Surrogate-model predictions

Q: What does ML-predicted r²SCAN+rVV10 give for B2 NdCd (110) on a L12 VRh3 (100) substrate?
A: The separation work is 3.61 J/m^2.

Task: estimate the ML-predicted r²SCAN+rVV10 result for face-centered cubic Al (110) on a cubic HfB12 (110) substrate.
Answer: separation work 2.91 J/m^2